Estimates, from a fitted model

For each compound: ML-estimated band gap [electron-volts]; ML-estimated isotropic shear modulus [GPa]; ML-estimated enthalpy of formation [eV/atom]; ML-estimated bulk modulus [GPa]
Rb2ZrI6: 2.17 6.2 -1.41 11.6
Sr0.38Mn3Cu0.62Br0.9: 1.72 33 -0.48 55
K₂Sb₈Se₁₃: 1.20 13 -0.41 25.2
HgGa₂Se₃Te: 1.71 20 -0.55 38.3
Sn₃Cu₆Al₆HfSe₂₀: 1.44 20 -0.74 40.7
SZnBi₀.₉₂Sb₀.₀₈: 0.70 17 -0.44 41.5
Sr2VScN4: 1.99 50 -1.39 100
Ba₁.₉₇Mg₀.₀₃Zn₀.₂B₂S₅.₂: 3.45 16 -1.43 33.1
LaTe₁₃: 0.34 15 -0.24 27.5
V₂GdSbO₈: 2.12 49 -2.60 110
Ni₃La₂Ba₄S₂O₁₆: 3.69 46 -2.59 89
K2NaPdF6: 2.35 22 -2.51 41.6
Rb10Al6AgBiSe16: 1.96 10 -1.21 20.2
Ba2CdS5: 2.57 18 -1.47 39.9
Ag₂Sc₂BaSe₅: 1.38 28 -1.46 54
AgGaGe₀.₉Sn₀.₁Se₄: 1.93 19 -0.47 36.7
Mg₀.₈Mn₀.₂GeN₂: 3.24 80 -0.69 156
AlF4Zn: 6.28 38 -3.21 74
InDyO₃: 3.65 64 -2.92 165
WMnN₂: 1.11 120 -0.55 231
CaGeN₂: 3.71 64 -0.84 126
Gd6N8O49: 4.10 13 -1.02 29.4
Bi3LiPbS6: 0.79 23 -0.51 44.3
ZnRhS: 1.16 47 -0.63 116
Al₃Fe₂Y₃O₁₂: 2.71 90 -3.21 177
CuP₂Se₆Sm: 1.71 16 -0.71 34.2
InTa₂Na₃Se₁₁: 1.67 11 -0.79 22.7
La7Co3Mo2O21: 1.48 60 -2.90 140
CeH₃SiSO₇: 3.95 35 -2.19 65
HgIn2SnSe6: 1.46 15 -0.49 29.9
BiAgNa₂O₃: 2.41 19 -1.24 38.4
I₀.₃Cl₁.₇O₃: 3.53 8 -0.09 14.1